Estimates, from a fitted model

For each compound: ML-estimated volume per atom V₀ [Å³]; ML-estimated enthalpy of formation [eV/atom]; ML-estimated bulk modulus B [GPa]
BaCo₃O₁₂P₃ (Imma) 12.2 -2.36 90
Cs2SrAgC5S5N5 23 -0.32 13.6
Y₃Ni₃.₈₅Co₀.₁₅B₄C₃ 11.6 -0.56 168
Na₃In₂Pt 24 -0.33 35.2
SmMgSb 26 -0.87 57
SbH₄NBr₆ (C2/c) 23 -0.40 11.6
In₀.₀₂Ga₁.₉₈S₃ 22 -1.05 46.7
CrCl₂.₄Br₀.₆ 23 -1.37 20.7
VGeBi3O9 14.1 -1.72 70
CdTm₂PbO₆ 13.5 -2.56 152
KTa0.8Nb0.2O3 13.0 -2.91 162
cesium dicyanamide (CsC₂N₃) (Pbcm) 19.7 -0.14 17.1
Tb₃EuO₆ 15.1 -3.79 144
NaTiAgF6 13.6 -2.90 42.7
RbCdP₃Ce₆N₆ (P312) 19.5 -1.39 88
BeCe₃P₁₁Rb₄Zn₉ 23 -0.75 47.9